About these data: all values are estimated by a machine-learned model of the named method and are neither calculated nor measured. Some random noise has been added.

With ML-predicted r2SCAN, the segregation energy (best interface site versus semiconductor bulk, negative values favour pile-up) for an interface between Tl and Ge(001) containing carbon occupying one Ge site (remark: an idealized interface) is 0.0 eV.
For reference, the ML-predicted r2SCAN energy of segregation (dopant at the optimal interface site minus dopant in the semiconductor) for a single indium atom replacing Si located at the SiGe(110)/Sc₃Si₅ (AlB2 type with ordered vacancies) boundary (remark: an idealized interface) is -1.3 eV.
For an interface between Zn and Si(001) containing hydrogen at an interstitial site (remark: an idealized interface), the segregation energy (energy change on moving the dopant from inside the semiconductor to its most stable interface site) expected from ML-predicted r2SCAN is -1.02 eV.
The ML-predicted r2SCAN best-site segregation energy for one titanium atom in an interstitial position at the interface of Ge(111) with an overlayer of Sn (remark: an idealized interface) is -2.4 eV.
